These calculated values have been blurred a little, so none is exact

Crystal & Space group & Case & Theory & Remark & Result \\
\hline
α-Al2O3 & - & Ca_Al substitutional defect next to Ca on the Al sublattice & approximate HSE06 & - & neutral binding energy 0.54 eV \\
orthorhombic Si2N2O & - & O_N-V_N complex & approximate HSE06 & v_N can rearrange into a lower defect & defect-pair binding energy for O_N(0) + v_N(-1) → O_N–v_N(-1) 1.26 eV \\
monoclinic HfO2 & P21/c & complex of aluminum at a hafnium site and a sulfur atom occupying an oxygen site & approximate HSE06 & Al_Hf–S_O(+7) has rearranged away from the named sites; the host may rearrange around Al_Hf–S_O(+7); Al_Hf–S_O(+7) may not be converged; the host may rearrange around Al_Hf(+1); the host may rearrange around S_O(+6); S_O(+6) may not be converged; a level of Al_Hf–S_O may be missing & binding energy of the complex formed via Al_Hf(+1) + S_O(+6) → Al_Hf–S_O(+7) 3.38 eV \\
bixbyite In2O3 & - & Ga at a site normally held by In immediately neighbouring one Ga atom in place of a host In atom & approximate HSE06 & - & complex binding energy for total charge 0 0.07 eV \\
wurtzite AlN & P63mc & Ti substituting for Al paired with substitutional Zn on the Al site at nearest-neighbour distance & approximate HSE06 & - & fixed-charge binding energy for Ti_Al(0) + Zn_Al(-1) → Ti_Al–Zn_Al(-1) -0.18 eV \\
α-quartz SiO2 & - & nearest-neighbour pair of N at a site normally held by O and the S_O substitutional defect & approximate HSE06 & the host may rearrange around N_O–S_O(+2) & binding energy (positive if they attract) (N_O(+1) + S_O(+1) → N_O–S_O(+2)) 1.5 eV \\
zinc-blende ZnTe & - & V_Te-V_Te pair & approximate HSE06 & v_Te–v_Te can rearrange into a lower defect; v_Te can rearrange into a lower defect & binding energy of the complex formed via v_Te(+2) + v_Te(+2) → v_Te–v_Te(+4) -1.55 eV \\
rutile SnO2 & P42/mnm & complex of N substituting for O and Zn replacing a Sn atom & approximate HSE06 & N_O(+4) may not be converged; the host may rearrange around N_O(+4) & association energy for N_O(+4) + Zn_Sn(-1) → N_O–Zn_Sn(+3) 6.19 eV \\
h-BN & P63/mmc & nearest-neighbor pair of the B vacancy and C at a B site & approximate HSE06 & v_B can rearrange into a lower defect & binding energy (attraction positive) for C_B(0) + v_B(-2) → C_B–v_B(-2) 2.81 eV \\
Hf0.5Zr0.5O2 in hafnia's polar orthorhombic form, with Hf and Zr in alternate (001) planes & - & Al substituting for Hf and the Si-on-Hf substitution side by side & approximate HSE06 & - & complex binding energy, Al_Hf(-1) + Si_Hf(0) → Al_Hf–Si_Hf(-1) 1.11 eV \\
4H-SiC & P63mc & Ga occupying one Si site and one F atom in place of a host C atom on neighbouring sites & approximate HSE06 & - & binding energy, neutral complex from neutral partners 4.18 eV \\
hexagonal La2O3 & - & Y substituting for La and the N-on-O substitution on neighbouring sites & approximate HSE06 & the host may rearrange around N_O–Y_La(+4); N_O(+4) may not be converged & binding energy (attraction positive) for N_O(+4) + Y_La(0) → N_O–Y_La(+4) 0.59 eV \\